# Predictions of a model fitted to DFT for materials that may not exist (not first-principles results)

formula; space group; system; functional; remark; result
C; P63/mmc; dilute Ti solute; ML-r2SCAN+rVV10; -; heat of solution from its element 4.46 eV
amorphous Te₄₃Se₄₂Ge₈Sb₇; -; -; ML-r²SCAN; a learned potential made the glass; static dielectric constant 22.6
tetragonal AuPtY; No. 107; -; ML-r²SCAN; -; plasma frequency 4.75 eV
orthorhombic NbMnTe₂; No. 64; -; ML-HSE06; -; estimated band gap 0.00 eV
CrRh on amorphous HfO2 with 4.5 O/nm² between them; -; -; ML-r²SCAN; "a learned potential made the glass; this method failed a lab check"; effective work function 4.75 eV
triclinic Mo₂Nb₄ScCs₃O₁₉(110) surface; No. 2; -; ML-r²SCAN; -; surface energy 0.36 J/m²
Ag (111) in contact with W₂B (101) (CuAl2 type); -; -; ML-r2SCAN+rVV10; this method failed a lab check; work of separation 2.88 J/m²
tetragonal Al₆Fe₄UCd₄S₂₀; No. 121; -; ML-r²SCAN; -; estimated band gap 0.40 eV